Learned estimates of DFT results for real and hypothetical materials (not calculations)

LiZn₃Ga (space group P2₁/m, No. 11)
functional: ML-r²SCAN
room-temperature resistivity: 12.8 μΩ·cm

Cu2TaO3 (space group Cmcm)
functional: ML-r²SCAN
room-temperature resistivity: 43.2 μΩ·cm

Sc3Au2 (space group R-3)
functional: ML-r²SCAN
room-temperature resistivity: 181 μΩ·cm

WFe3Si8 (space group P63/mmc)
functional: ML-r²SCAN
room-temperature resistivity: 40.7 μΩ·cm

Y₁₁Cr₂P₄Se₄S (space group P6̄m2, No. 187)
functional: ML-r²SCAN
room-temperature resistivity: 88 μΩ·cm

LaSiZn (space group Pnma)
functional: ML-r²SCAN
room-temperature resistivity: 91 μΩ·cm

Sm₂Pd₃Ge₅ (space group Ibam, No. 72)
functional: ML-r²SCAN
room-temperature resistivity: 43.3 μΩ·cm

TiGa3 (space group I4/mmm)
functional: ML-r²SCAN
room-temperature resistivity: 13.0 μΩ·cm